A machine-learned model estimated all of the following values to approximate the stated functional; they are not calculations or measurements. Some random noise has been added.

Going by surrogate HSE06, the binding energy Eb for neutral defects (> 0 is attractive) for the N-La pair (N_i–La_Ce) in ceria (CeO2) should be 0.9 eV.
The entry for Pt in an interstitial position next to Fe at the Al position in wurtzite AlN (P63mc) records the surrogate HSE06 E_bind (energy released on pairing) for neutral defects as 2.1 eV.
For the binding energy (energy released on pairing) for neutral defects for the barium-sodium pair (Ba<sub>Ti</sub>–Na<sub>i</sub>) in rutile TiO<sub>2</sub> (P4<sub>2</sub>/mnm), the surrogate HSE06 value is 3.70 eV.
In the surrogate HSE06 description of the Be<sub>Zn</sub>-Ru<sub>i</sub> associate in zinc-blende ZnTe, the pairing energy (energy released on pairing) for neutral defects is 0.44 eV.
Applied to a Mn interstitial defect complexed with a Cr interstitial defect in 2H-MoS2, surrogate HSE06 gives the association energy (neutral defects, positive means attraction) as about 1.69 eV.
Our surrogate HSE06 estimate of the binding energy (energy released on pairing) for neutral defects for the selenium-tantalum pair (Se_As–Ta_Ga) in CuAu-type In₀.₅Ga₀.₅As (an ordered alloy) is 0.39 eV.
According to surrogate HSE06, the binding energy of the complex (neutral defects, positive if bound) for the complex formed by a vanadium substitutional and an interstitial Li atom in cubic C (Fd-3m, no. 227) equals 1.2 eV.
For palladium in an interstitial position neighboring lithium replacing silicon in β-silicon nitride, the association energy (neutral defects, energy released on pairing) expected from surrogate HSE06 is about 5.3 eV.
The surrogate HSE06 binding energy (positive if they attract) (between neutral defects) for Cu on W's site next to La on W's site in 2H-WS2 (P63/mmc) is 0.8 eV.
The predicted binding energy of the complex (neutral defects, > 0 is attractive) for Ba on Zr's site next to interstitial Na in ZrSiO4 (I41/amd), using surrogate HSE06, is 5.9 eV.
With exchange and correlation described by surrogate HSE06, the binding energy for one Te atom in place of a host Se atom and an added Na atom on top of the layer side by side in WSe2 monolayer (remark: all defects neutral) is 0.6 eV.
The surrogate HSE06 prediction for the binding energy (positive if they attract) (between neutral defects) of the Te–Cl complex (Te_S–Clᵢ) in zinc-blende SZn (No. 216) is 0.40 eV.
We consider a vacancy of O next to Cu on Hf's site in monoclinic HfO2 (P21/c), for which the surrogate HSE06 complex binding energy (neutral pair from neutral constituents, energy released on pairing) is about 6.2 eV.
Based on surrogate HSE06, the E_bind (neutral defects, > 0 is attractive) for an As_O-V_O pair in Si2N2O (Cmc2_1) is estimated at 1.7 eV.
For a nitrogen-site vacancy neighboring nickel at an interstitial site (V(N)–Niᵢ) in hexagonal BN, the E_bind for neutral pair from neutral constituents (energy released on pairing) expected from surrogate HSE06 is 5.2 eV.
As for a vacancy of Zr next to Re on Zr's site in monoclinic ZrO2 (P21/c), the binding energy of the complex (energy cost of separating the pair) for neutral pair from neutral constituents with surrogate HSE06 comes out at 3.0 eV.
Surrogate HSE06 complex binding energy (> 0 is attractive) for neutral defects for an arsenic–gold defect pair (AsS–AuMo) in 2H-MoS2 (P63/mmc): 1.07 eV.
The surrogate HSE06 number for the binding energy (positive if they attract) (between neutral defects) of a vacant O site adjacent to a Pt-for-Ge substitution in tetragonal germanium dioxide is about 1.8 eV.
